Estimated by a model fitted to DFT

estimated r2SCAN+rVV10 gives Sc₂C (011̄1) on top of Ar (100) (remark: this method failed a lab check: work of separation) an ideal work of separation (W_sep) of 0.15 J/m². estimated r2SCAN+rVV10 gives TiN (100) on top of cubic SrZrO₃ (100) (remark: this method failed a lab check: work of separation) an ideal work of separation (W_sep) of 2.24 J/m². estimated r2SCAN+rVV10 gives ZrTe (101̄1) on top of YPt₃ (111) an ideal work of separation (W_sep) of 3.28 J/m². estimated r2SCAN+rVV10 predicts that hexagonal NbN (101̄1) on top of TlInTe₂ (110) (remark: this method failed a lab check: work of separation) has an ideal work of separation (W_sep) of 2.24 J/m². estimated r2SCAN+rVV10 gives InSiTe₃ (0001) on top of MnTe (0001) an ideal work of separation (W_sep) of 0.29 J/m². estimated r2SCAN+rVV10 predicts that the Sr (111)/C54-structured TiSi₂ (001) interface (remark: this method has passed no lab check, and failed one on pairs that react) has a separation work of 1.55 J/m². estimated r2SCAN+rVV10 gives TiN (100) on top of Te (101̄0) (remark: this method failed a lab check: work of separation) an ideal work of separation (W_sep) of 0.72 J/m². estimated r2SCAN+rVV10 predicts that Fm-3m Rh(100) on P-421c Pd4Se(110) has an ideal work of separation (W_sep) of 3.82 J/m². estimated r2SCAN+rVV10 gives MnIr (110) on top of tetragonal YSi₂ (103) an ideal work of separation (W_sep) of 4.03 J/m². estimated r2SCAN+rVV10 predicts that P63/mcm Sc5Si3(0001) on Pm-3m MgAu(110) has an ideal work of separation (W_sep) of 2.1 J/m². estimated r2SCAN+rVV10 predicts that the Sc (0001)/SrO-terminated SrTiO₃ (001) interface (remark: this method failed a lab check: a work of adhesion's change between two substrates) has a separation work of 1.67 J/m². estimated r2SCAN+rVV10 predicts that Y₂BiO₂ (001) on top of MgSiAs₂ (001) (remark: this method failed a lab check: work of separation) has an ideal work of separation (W_sep) of 2.26 J/m². estimated r2SCAN+rVV10 gives NbGa₃ (001) on top of YGa₂ (101̄1) an ideal work of separation (W_sep) of 2.51 J/m². estimated r2SCAN+rVV10 predicts that Ti₂AlC (0001) on top of CaSe (100) (remark: this method failed a lab check: work of separation) has an ideal work of separation (W_sep) of 1.4 J/m². estimated r2SCAN+rVV10 predicts that Zr₃Al₃C₅ (0001) on top of MnPt (110) has an ideal work of separation (W_sep) of 2.96 J/m². estimated r2SCAN+rVV10 gives Pm-3m PaIr3(100) on P-3m1 La2O2S(01-11) (remark: this method failed a lab check: work of separation) an ideal work of separation (W_sep) of 1.88 J/m². estimated r2SCAN+rVV10 gives Ti₂GaC (0001) on top of Ti₆O (0001) an ideal work of separation (W_sep) of 4.64 J/m². estimated r2SCAN+rVV10 predicts that Cu (100) on top of SrPd₅ (0001) has an ideal work of separation (W_sep) of 3.53 J/m². estimated r2SCAN+rVV10 predicts that Ti(0001) on WO3(010) (monoclinic tungsten trioxide structure) (remark: this method failed a lab check: a work of adhesion's change between two substrates) has a separation work of 3.9 J/m². estimated r2SCAN+rVV10 gives CuAu(101) on LaInO3(100) (orthorhombic perovskite structure) (remark: this method failed a lab check: a work of adhesion's change between two substrates) a separation work of 1.17 J/m². estimated r2SCAN+rVV10 predicts that P63/mmc Co(0001) on Pnma CoB(210) has an ideal work of separation (W_sep) of 4.27 J/m². estimated r2SCAN+rVV10 predicts that K (110) on top of YB₁₂ (110) has an ideal work of separation (W_sep) of 1.4 J/m². estimated r2SCAN+rVV10 gives Fm-3m Co2FeAl(110) on Fm-3m LaS(100) an ideal work of separation (W_sep) of 1.9 J/m². estimated r2SCAN+rVV10 gives HfSe₃ (001) on top of Mg₂Sn (110) an ideal work of separation (W_sep) of 0.73 J/m². estimated r2SCAN+rVV10 predicts that P6222 NbSi2(10-11) on P-6m2 TaN(10-10) has an ideal work of separation (W_sep) of 2.15 J/m². estimated r2SCAN+rVV10 predicts that the Zn (0001)/4H-structured SiC (101̄0) interface (remark: this method failed its lab check) has a separation work of 2.01 J/m². estimated r2SCAN+rVV10 predicts that SiC (110) [F4̄3m] on top of BaZnO₂ (101̄0) has an ideal work of separation (W_sep) of 2.72 J/m². estimated r2SCAN+rVV10 predicts that Pa (110) on top of Pr₂O₂Te (103) (remark: this method failed a lab check: work of separation) has an ideal work of separation (W_sep) of 2.22 J/m². estimated r2SCAN+rVV10 predicts that the Cu (111)/SnO₂ (100) interface (remark: this method failed a lab check: a work of adhesion's change between two substrates) has a separation work of 1.29 J/m². estimated r2SCAN+rVV10 gives YB₄ (001) on top of BaS₃ (001) (remark: this method failed a lab check: work of separation) an ideal work of separation (W_sep) of 3.15 J/m². estimated r2SCAN+rVV10 gives R32 Ni3S2(21-31) on P63/mmc Re(0001) an ideal work of separation (W_sep) of 2.65 J/m². estimated r2SCAN+rVV10 gives Pd₂B (010) on top of HfN (100) an ideal work of separation (W_sep) of 2.63 J/m².